About these data: all values are estimated by a machine-learned model of the named method and are neither calculated nor measured. Some random noise has been added.

Entry for the Si-on-B substitution with Mg occupying one B site as its nearest neighbour in BAs: ML-predicted HSE06 pair dissociation energy (energy needed to split the neutral pair into isolated neutral defects) = 1.7 eV.
Checked the ML-predicted HSE06 neutral complex binding energy for the C interstitial taken up by a vacancy on the Sn sublattice in SnO and got 1.8 eV.
Checked the ML-predicted HSE06 neutral-pair binding energy for Ba at a site normally held by Ti paired with a single O vacancy at nearest-neighbour distance in anatase TiO2 and got 5.5 eV.
For the defect binding energy (pair and separate parts all uncharged, positive means bound) for a pair of adjacent defects in rutile SnO2 comprising an interstitial S atom and Te at a site normally held by O, the ML-predicted HSE06 value is 0.96 eV.
ML-predicted HSE06 puts the association energy (energy released on pairing, with all species neutral) for substitutional Mo on the La site immediately neighbouring one Sn atom in place of a host Al atom in LaAlO3 at 1.2 eV.
In the case of C on the O sublattice with a single H interstitial as its nearest neighbour in HfO2 (Pca21), the binding energy (cost of moving the two defects far apart, all species neutral) from ML-predicted HSE06 is 3.6 eV.
The table lists the ML-predicted HSE06 pairing energy (isolated neutral defects minus neutral pair, positive if bound) for 3C-SiC containing Se occupying one C site and an extra vanadium atom between lattice sites as nearest neighbours as 0.08 eV.
Question: For an interstitial Pd atom as a nearest neighbour of Cu occupying one C site in diamond (remark: all defects neutral), what is the defect-pair binding energy in ML-predicted HSE06? Answer: 5.1 eV.
ML-predicted HSE06 predicts the defect-pair binding energy (all species neutral, positive for attraction) for the first-neighbour pair formed by one P atom in place of a host Hf atom and C at an interstitial site in polar orthorhombic HfO2 to be 5.45 eV.
Note that the ML-predicted HSE06 neutral complex binding energy for one vanadium atom in an interstitial position paired with the Cl-on-O substitution at nearest-neighbour distance in bixbyite Sc2O3 is -0.8 eV.
For the first-neighbour pair formed by the Co interstitial and a single Mo interstitial in InGaAs2, we find the ML-predicted HSE06 neutral binding energy (referenced to the two isolated neutral defects, positive if pairing is favoured) to be 1.2 eV.
In this work, the neutral-pair binding energy for bulk 2H-WS2 with one Se atom in place of a host S atom sitting right next to an interstitial vanadium atom at the ML-predicted HSE06 level is about 0.6 eV.
Note on a single Bi atom replacing N in the first coordination shell of one S atom in place of a host N atom in bulk hexagonal BN: association energy (energy released on pairing, with all species neutral) with ML-predicted HSE06 is about 0.6 eV.
The defect binding energy (pair and separate parts all uncharged, positive means bound) obtained with ML-predicted HSE06 for the 1NN complex of one Ru atom in an interstitial position with Bi at a site normally held by S in zinc-blende ZnS is 2.9 eV.
In this work, the complex binding energy (sum of the two neutral formation energies minus that of the neutral pair) for Y occupying one Mo site next to P substituting for Mo in bulk 2H-MoS2 at the ML-predicted HSE06 level is 0.5 eV.
In the ML-predicted HSE06 description of the nearest-neighbour configuration of one Pt atom in place of a host In atom and substitutional Ta on the In site in InP, the neutral-state binding energy is 0.4 eV.
For the neutral binding energy (referenced to the two isolated neutral defects, positive if pairing is favoured) for one Mn atom in an interstitial position as a nearest neighbour of S substituting for N in BN (P63/mmc), the ML-predicted HSE06 value is 1.0 eV.
For the pair stabilization energy (energy saved by combining two neutral defects into a neutral complex) of the nearest-neighbour configuration of the S_i defect and one As atom in place of a host Ca atom in CaF2, ML-predicted HSE06 yields 5.3 eV.
